ML-r2SCAN meta-GGA gives B4CuMn3 [I4/mmm] a plasma frequency of 2.83 eV.

ML-r2SCAN meta-GGA predicts that Co₅AuZn₆ [#65] has a plasma frequency of 4.80 eV.

ML-r2SCAN meta-GGA predicts that ordered Ag₃In₀.₂₅Al₀.₇₅ [#123] has a plasma frequency of 7.83 eV.

ML-r2SCAN meta-GGA predicts that Y₂Au₃Cd₃ [#160] has a plasma frequency of 4.72 eV.

ML-r2SCAN meta-GGA predicts that Ni₂₁InB₂₀ [#221] has a plasma frequency of 2.47 eV.

ML-r2SCAN meta-GGA predicts that Sr₅In₂Sn [#64] has a plasma frequency of 1.72 eV.

ML-r2SCAN meta-GGA predicts that Al2CuNiIr8 [Fmmm] has a plasma frequency of 4.07 eV.

ML-r2SCAN meta-GGA predicts that YSc₆Ti₂Pt₆Rh₃ [#139] has a plasma energy in r2SCAN of 4.26 eV.